ML-r2SCAN+rVV10 predicts that the calcium(111)/tungsten disilicide (110) interface (remark: this method failed a lab check) has a work of interfacial separation per unit area of 2.2 J m⁻².
ML-r2SCAN+rVV10 gives Fe2S2ICl (P4/nmm) (temperature: 300) a κL (avg., isotopically pure, 300 K, r2SCAN-BTE) of 4 W/m-K.
ML-r2SCAN with HSE06's shift gives amorphous (Ta2O5)0.471(GeO2)0.294(ZrO2)0.235 (remark: a learned potential made the glass; this method failed a lab check) a predicted Tauc gap of 4.8 eV.
ML-r2SCAN+rVV10 gives Sr4Pa2Tl6SnTe14 (Pmn21) a shear modulus of 14 GPa.
ML-r2SCAN+rVV10 predicts that amorphous P4Te63Se33 (remark: a learned potential made the glass) has a ρ of 5.2 g cm⁻³.
ML-r²SCAN predicts that RaSmMgAsSe2 (I-4) has an electronic contribution to the dielectric constant from r2SCAN of 7.1.
ML-r²SCAN predicts that a-TeAlO$_x$N$_y$ (Te:Al = 57:43, O:N = 67:33) (remark: a learned potential made the glass) has a predicted Eg including tail states of 2.0 eV.
ML-r²SCAN gives the crystalline Pt3Ag/a-HfO2 interface, with 4.5 O/nm² at the interface (remark: a learned potential made the glass; this method failed a lab check) a gate electrode EWF of 6.1 eV.
ML-r²SCAN predicts that ZrCrCuS4 (Pnma) has a CBM effective mass of 1.0 m_0.
ML-r²SCAN predicts that Ge and Si on each other's sites in Zn2GeSiP4 (I-4) (charge: 0) has a formation energy of a close antisite pair of 0.0 eV.
ML-r²SCAN gives TiHf3Sr4B8O24 (P-1) (remark: without LO-TO splitting) a top zone-centre optical mode of 1371 cm-1.
ML-r²SCAN predicts that Al2MgLa2 (Cmmm) has a bulk elastic modulus of 46 GPa.
ML-r2SCAN+rVV10 and HSE06 predicts that MnRbP (P4/nmm) has a high-frequency dielectric constant of 6.4.
ML-r2SCAN+rVV10 gives Ca7RaGe2Te4 (Pnnn) a formation energy from the elements of -1.4 eV per atom.
ML-vdW-DF-cx predicts that Mo3Se2 (I4/mmm) has a formation energy from the elements of -0.3 eV per atom.
ML-RPBE predicts that a Ru2NiMo(001) slab (P4/mmm) has an E_ads(H) from RPBE of -0.5 eV.
ML-r2SCAN with HSE06 band edges gives a substitutional Li impurity at the Zn site (LiZn) in AlZnON (Pmc21) (remark: further charges may be stable) a trap level Et − Ev (0/-) of 1.3 eV.
ML-r2SCAN with HSE06 band edges gives silver/6H-SiC(0001) (remark: this method failed a lab check) an electron injection barrier of 1.3 eV.
ML-r2SCAN with hybrid band edges predicts that the a-Ca2Pr2O5–4H-SiC interface (remark: a learned potential made the glass; this method failed a lab check; 4f levels left out) has an electron barrier height of -0.4 eV.
ML-r2SCAN+rVV10 predicts that amorphous (HfO2)0.56(Al2O3)0.19(MgO)0.25 (remark: a learned potential made the glass) has a ρ of 6.7 g cm⁻³.
ML-r2SCAN, quasi-harmonic to first order gives cerium monosilicide (CeSi) (Cmcm) an average linear CTE at room temperature (r2SCAN) of 10 ppm/°C.
ML-r²SCAN predicts that Sn4O9P2 (I-42m) has a hole mass of 2.2 m_0.
ML-r²SCAN predicts that Co2AsO5 (C2/c) has a shear modulus of 79 GPa.
ML-r2SCAN with HSE06 band edges predicts that dizirconium silicide/AlGaN2(000-1) (remark: this method failed a lab check) has an electron injection barrier of 1.6 eV.